Estimated by a model fitted to DFT

| Crystal | Symmetry | Case | Method | Result |
|---|---|---|---|---|
| 2H-Se$_{2}$W | P6$_{3}$/mmc, no. 194 | silicon dopant on a selenium site neighboring a lithium dopant on a tungsten site | surrogate HSE06 | binding energy (positive if they attract) (Fermi level at the valence band's top) 1.84 eV |
| diamond-cubic Ge | - | oxygen interstitial neighboring a substitutional bismuth impurity | ML-predicted HSE06 | binding energy (positive if they attract) (Fermi level at the conduction band's bottom) 0.01 eV |
| beta-N$_{4}$Si$_{3}$ | - | vanadium interstitial neighboring a gallium dopant on a silicon site | surrogate HSE06 | binding energy (positive if they attract) (between neutral defects) 4.07 eV |
| cubic In$_{2}$O$_{3}$ | - | silicon dopant on an indium site neighboring a carbon dopant on an indium site | ML-predicted HSE06 | binding energy (positive if they attract) (C_In(+2) + Si_In(+1) → C_In–Si_In(+3)) 0.82 eV |
| 4H-CSi | P6$_{3}$mc, no. 186 | interstitial carbon neighboring a rhenium dopant on a carbon site | ML-predicted HSE06 | binding energy (positive if they attract) (Fermi level at mid-gap) 2.72 eV |
| zinc-blende SZn | - | cobalt interstitial neighboring a strontium dopant on a zinc site | estimated HSE06 | binding energy (positive if they attract) (Sr_Zn(0) + Co_i(+1) → Sr_Zn–Co_i(+1)) 0.14 eV |
| rutile GeO2 | P42/mnm | Al on Ge's site next to As on O's site | ML-predicted HSE06 | binding energy (positive if they attract) (Fermi level at the conduction band's bottom) -0.67 eV |
| β-Ga2O3 | C2/m | Ti on Ga's site next to Y on Ga's site | ML-HSE06 | binding energy (positive if they attract) (Fermi level at the host's own trapped hole's level) 0.14 eV |
| hexagonal La$_{2}$O$_{3}$ | P$\bar{3}$m1, no. 164 | hydrogen interstitial neighboring the chromium interstitial | estimated HSE06 | binding energy (positive if they attract) (Cr_i(+1) + H_i(-1) → Cr_i–H_i(0)) 0.57 eV |
| α-CaF$_{2}$ | - | chlorine interstitial neighboring a nitrogen dopant on a fluorine site | surrogate HSE06 | binding energy (positive if they attract) (N_F(+2) + Cl_i(+1) → N_F–Cl_i(+3)) 1.42 eV |
| rock-salt MgO | - | nitrogen dopant on an oxygen site neighboring a lithium dopant on a magnesium site | estimated HSE06 | binding energy (positive if they attract) (Li_Mg(-1) + N_O(-1) → Li_Mg–N_O(-2)) -0.65 eV |
| cubic AsB | F$\bar{4}$3m, no. 216 | arsenic-on-boron antisite neighboring an aluminum dopant on a boron site | estimated HSE06 | binding energy (positive if they attract) (Al_B(0) + As_B(0) → Al_B–As_B(0)) 0.09 eV |
| monoclinic ZrO2 | P21/c | Ba on Zr's site next to Ti on Zr's site | estimated HSE06 | binding energy (positive if they attract) (Ba_Zr(-2) + Ti_Zr(-1) → Ba_Zr–Ti_Zr(-3)) 0 eV |
| monoclinic HfO2 | P21/c | Al on Hf's site next to Sr on Hf's site | ML-HSE06 | binding energy (positive if they attract) (Al_Hf(0) + Sr_Hf(0) → Al_Hf–Sr_Hf(0)) 1.73 eV |
| ordered Hf$_{0.5}$Zr$_{0.5}$O$_{2}$ | Pc, no. 7 | indium dopant on a hafnium site neighboring an aluminum dopant on a zirconium site, ordered arrangement of the alloy atoms | ML-estimated HSE06 | binding energy (positive if they attract) (Al_Zr(0) + In_Hf(0) → Al_Zr–In_Hf(0)) 1.2 eV |
| tetragonal O$_{3}$SrTi | - | selenium dopant on an oxygen site neighboring a silver dopant on a strontium site | estimated HSE06 | binding energy (positive if they attract) (Ag_Sr(-1) + Se_O(0) → Ag_Sr–Se_O(-1)) 0.55 eV |